The numbers that follow are not calculations or measurements: all are machine-learned estimates of what the specified method would give. Some random noise has been added.

Property: interfacial dopant segregation energy; system: Ga substituting for Si at the interface that Si(100) forms with BaSi (remark: an idealized interface); ML-estimated r²SCAN value: about -1.3 eV.
With the ML-estimated r²SCAN functional, the best-site segregation energy for a single Ga atom replacing Si where HfGe2 meets Si(110) (remark: an idealized interface) works out to about -1.2 eV.
With the ML-estimated r²SCAN functional, the segregation energy per atom (most stable interface position minus a position inside the semiconductor) for substitutional Bi on the Ge site at the interface of ZrGe on Ge(110) (remark: an idealized interface) works out to about -1.60 eV.
[ML-estimated r²SCAN] The interface segregation energy (lowest-energy interface site minus semiconductor bulk site) for Pd at an interstitial site at the interface between Mo3Ga and Si(100) (remark: an idealized interface) is about -2.1 eV.
Entry for Te substituting for Si at the buried interface of Ta2AlC-covered Si(100) (remark: an idealized interface): ML-estimated r²SCAN segregation energy per dopant atom = about -1.7 eV.
If you need the best-site segregation energy (interface minus semiconductor interior) for HfGe on Si(100) with interstitial Ta at the interface (remark: an idealized interface), ML-estimated r²SCAN gives -3.4 eV.
For the YC2 (relaxed from COD 1532420)/Ge(111) interface with C on the Ge sublattice (remark: an idealized interface), the interfacial segregation energy expected from ML-estimated r²SCAN is -0.79 eV.
The ML-estimated r²SCAN number for the energy of segregation (dopant at the optimal interface site minus dopant in the semiconductor) of interstitial Pt placed at the Ta2B-on-Si(110) interface (remark: an idealized interface) is about -2.3 eV.
At the ML-estimated r²SCAN level, the segregation energy per atom (most stable interface position minus a position inside the semiconductor) for P on a host lattice site at the junction of ZrGe2 and Si(100) (remark: an idealized interface) is about -0.55 eV.
In ML-estimated r²SCAN, the bulk-to-interface transfer energy (dopant energy at the best interface site minus that in the semiconductor) associated with one Nb atom in an interstitial position at the buried interface of NbN-covered Ge(100) (remark: an idealized interface) is -2.60 eV.
The ML-estimated r²SCAN value of the segregation energy per dopant atom for one Mn atom in an interstitial position located at the Ge(100)/V3Ir boundary (remark: an idealized interface) is -3.68 eV.
In the case of the Ag_i defect at the junction of WSi2 and Ge(110) (remark: an idealized interface), the segregation energy per atom (most stable interface position minus a position inside the semiconductor) from ML-estimated r²SCAN is about -1.7 eV.
The ML-estimated r²SCAN number for the interfacial dopant segregation energy of a single S atom replacing Si at the Si(100) face beneath a layer of Sn0.6Zn0.4O1.6 (remark: an idealized interface; a learned potential made the glass) is about -3.06 eV.
Question: For one Zn atom in place of a host Si atom at an interface site in the Sc0.9Hf0.1O1.55/Si(100) stack (remark: an idealized interface; a learned potential made the glass), what is the segregation energy (energy change on moving the dopant from inside the semiconductor to its most stable interface site) in ML-estimated r²SCAN? Answer: 0.23 eV.
ML-estimated r²SCAN puts the interfacial segregation energy (energy at the preferred interface site, taking the semiconductor interior as zero) for ScRu (relaxed from COD 1523180) on Si(100) with a single S interstitial at the interface (remark: an idealized interface) at -2.88 eV.
